{"compound": "cubic Cs2TeCl6(110)/cubic Na2Te(110) interface", "method": "ML-r2SCAN+rVV10 with HSE06 band edges", "barrier height for holes going from Cs2TeCl6 to Na2Te [eV]": -1.84}
{"compound": "cubic AlSb(110) with a hexagonal RhTe(10-10) overlayer", "method": "ML-r2SCAN+rVV10 with HSE06 band edges", "remark": "this method failed a lab check", "n-type Schottky barrier height [eV]": 0.97}
{"compound": "Sn3Hf on an Al2O3 substrate, interfacial oxygen 7 nm⁻²", "method": "ML-r2SCAN", "remark": "a learned potential made the glass; this method failed a lab check", "metal gate effective work function [eV]": 4.65}
{"compound": "amorphous SiO2/HfO2 with an oxide layer of 75% Mo and 25% W", "method": "ML-r2SCAN", "remark": "a learned potential made the glass; this method failed a lab check; the HfO2 is largely crystalline", "ΔV_T [V]": -0.223}